Machine-learning estimates, not calculations

## zinc-blende ZnS, Si-vacancy pair (SiZn–VS)
ML-hybrid DFT (HSE06) results
remark: shallow levels aren't counted
charge-state transition level (+4/+2) referenced to the VBM: 0.6 eV

## monoclinic ZrO$_2$, Ba-Mo pair (BaZr–MoZr)
ML-hybrid DFT (HSE06) results
complex binding energy for (Ba$_{\mathrm{Zr}}$–Mo$_{\mathrm{Zr}}$)$^{-3}$ formed from Ba$_{\mathrm{Zr}}^{-2}$ + Mo$_{\mathrm{Zr}}^{-1}$ (positive = bound): -0.25 eV

## HfSiO4 in I41/amd, interstitial Ni next to interstitial Si
estimated hybrid DFT (HSE06) results
complex binding energy for n-type limit, E$_F$ = E$_c$ (positive = bound): 0.19 eV

## monoclinic HfO$_2$ in P2$_1$/c, vacancy-Mn pair (V$_{\mathrm{Hf}}$–Mn$_{\mathrm{i}}$)
estimated hybrid DFT (HSE06) results
remark: shallow levels aren't counted
charge-state transition level (-1/-2) referenced to the VBM: 2.96 eV

## β-Si$_3$N$_4$ in P6$_3$/m, Sc-C pair (Sc$_{\mathrm{Si}}$–C$_{\mathrm{i}}$)
ML-estimated hybrid DFT (HSE06) results
complex binding energy for p-type limit, E$_F$ = E$_v$ (positive = bound): 1.33 eV

## hexagonal La2O3 in P-3m1, C on O's site next to interstitial Na
ML-hybrid DFT (HSE06) results
remark: shallow levels aren't counted
charge-state transition level (+1/0) referenced to the VBM: 2.96 eV

## ordered Hf$_{0.5}$Zr$_{0.5}$O$_2$ in Pc, Mg-H pair (Mg$_{\mathrm{Hf}}$–H$_{\mathrm{i}}$), alloy in an ordered configuration
surrogate hybrid DFT (HSE06) results
complex binding energy for (Mg$_{\mathrm{Hf}}$–H$_{\mathrm{i}}$)$^{+1}$ formed from Mg$_{\mathrm{Hf}}^{0}$ + H$_{\mathrm{i}}^{+1}$ (positive = bound): 0.65 eV

## zinc-blende GaAs, Cu-Ta pair (CuGa–TaGa)
ML-hybrid DFT (HSE06) results
complex binding energy for n-type limit, E$_F$ = E$_c$ (positive = bound): 0.27 eV

## rutile TiO$_2$, Mn interstitial migration, 3+ charge state
ML-hybrid DFT (HSE06) results
migration barrier: 0.98 eV

## orthorhombic Si$_2$N$_2$O, Pt interstitial migration, 2+ charge state
estimated hybrid DFT (HSE06) results
migration barrier: 0.88 eV

## rhombohedral perovskite LaAlO$_3$, Sc-vacancy pair (ScAl–VLa)
ML-estimated hybrid DFT (HSE06) results
remark: shallow levels aren't counted
charge-state transition level (-1/-3) referenced to the VBM: 0.95 eV

## 3C-SiC, diffusion of the Sr$_{\mathrm{C}}$-V$_{\mathrm{C}}$ complex, neutral charge state
ML-predicted DFT (r2SCAN) results
migration barrier: 5.05 eV

## cubic ZnTe, Ge-Hf pair (GeZn–HfZn)
ML-estimated hybrid DFT (HSE06) results
remark: shallow levels aren't counted
charge-state transition level (+4/+2) referenced to the VBM: 0.2 eV

## zinc-blende GaP in F-43m, Al-O pair (AlGa–OP)
ML-predicted hybrid DFT (HSE06) results
remark: shallow levels aren't counted
charge-state transition level (+1/-1) referenced to the VBM: 1.36 eV

## hexagonal BN, vacancy-Mn pair (V$_{\mathrm{B}}$–Mn$_{\mathrm{i}}$)
estimated hybrid DFT (HSE06) results
complex binding energy for neutral pair from neutral constituents (positive = bound): 8.11 eV

## wurtzite ZnO, B interstitial migration, 1+ charge state
estimated hybrid DFT (HSE06) results
migration barrier: 1.17 eV